{"compound": "HfTa3As", "space_group": "Pmn21", "method": "ML-r2SCAN meta-GGA", "Young's modulus of elasticity [GPa]": 214}
{"compound": "PdTa8C4S8", "space_group": "R-3m", "method": "ML-r2SCAN meta-GGA", "ρ0λ product [×10⁻¹⁶ Ω m²]": 28.5}